These calculated values have been blurred a little, so none is exact.

According to approximate r²SCAN+rVV10 with HSE06 band edges, the hole Schottky barrier for the In(001)/1L HfSe2 junction (remark: this method failed a lab check: a barrier's change between two contacts, against spectra) equals 1.0 eV.
Note that the approximate r²SCAN with HSE06 band edges hole Schottky barrier for the RhGe–AlGaSb2(001) interface (remark: this method failed a lab check: a barrier's change between two contacts on one III–V crystal; this method failed a lab check: a barrier's change between two nitrides or other such compounds on Si or Ge) is 0.2 eV.
Checked the approximate r²SCAN with HSE06 band edges hole Schottky barrier for the Ta5Si3–AlGaN2(000-1) interface (remark: this method failed its lab check) and got about 2.55 eV.
If you need the hole Schottky barrier for a 3C-Ag(100) contact on high-temperature BaGeO3(001) (remark: this method failed a lab check: a barrier's change between two metals on one substrate), approximate r²SCAN+rVV10 with HSE06 band edges gives about 3.8 eV.
At the approximate r²SCAN with HSE06 band edges level, the hole Schottky barrier for the PdSi–Si(111) interface (remark: this method failed its lab check) is about 0.61 eV.
Entry for the VP–Ge(001) interface (remark: this method failed its lab check): approximate r²SCAN with HSE06 band edges hole Schottky barrier = -0.14 eV.
Result for the a-Y0.7Si0.3O1.41N0.16/SiGe3 heterojunction (remark: a learned potential made the glass; this method failed its lab check), approximate r²SCAN with hybrid band edges level, VBO (SiGe3 − Y0.7Si0.3O1.41N0.16): about 2.07 eV.
The approximate r²SCAN with HSE06 band edges number for the hole Schottky barrier of the VFe–AlGaN2(0001) interface (remark: this method failed its lab check) is 3.67 eV.
The approximate r²SCAN+rVV10 with HSE06 band edges hole Schottky barrier for a face-centered cubic Rh(100) contact on layered hexagonal MgMoN2(10-12) (remark: this method failed a lab check: a barrier's change between two metals on one substrate) is 0.0 eV.
Next is Ni3Ge on 4H-SiC(0001) (remark: this method failed its lab check), where approximate r²SCAN with HSE06 band edges puts the hole Schottky barrier at 1.45 eV.
Estimated hole Schottky barrier for the crystalline Zr3NbC4/a-Al2O3 interface, with 2 interfacial O atoms per nm² (remark: a learned potential made the glass; doubtful) (approximate r²SCAN with HSE06 band edges): 4.6 eV.
The VBO (4H-SiC − Ta0.7Ti0.3O2.35) obtained with approximate r²SCAN with hybrid band edges for the a-Ta0.7Ti0.3O2.35/4H-SiC heterojunction (remark: a learned potential made the glass) is about 1.8 eV.
